Rough figures, taken from calculations and perturbed at random

formula; space group; system; functional; remark; result
diamond cubic Si; Fd-3m; Se on the Si sublattice paired with Bi on the Si sublattice at nearest-neighbour distance; approximate HSE06; -; transition level above valence band (+1/0) 1.21 eV
InGaZnO4; P2/m; N_O-F_i pair, an ordered alloy; approximate HSE06; "N_O–F_i(+1) can rearrange into a lower defect; the host may rearrange around N_O–F_i(+1); N_O–F_i can rearrange into a lower defect; the host may rearrange around N_O(+2); F_i can rearrange into a lower defect"; charge-conserving binding energy for N_O(+2) + F_i(-1) → N_O–F_i(+1) 2.16 eV
ZrSiO4; I41/amd; complex of the Y_Zr substitutional defect and an empty O lattice site at nearest-neighbour separation; approximate HSE06; -; ε(+1/-1) above the valence band maximum 3.36 eV
rutile GeO2; -; complex of fluorine at an oxygen site and a germanium vacancy; approximate HSE06; "the host may rearrange around F_O–v_Ge(0); F_O–v_Ge can rearrange into a lower defect; v_Ge(0) can rearrange into a lower defect; the host may rearrange around v_Ge(0); v_Ge can rearrange into a lower defect"; binding energy with pair and constituents neutral 4.22 eV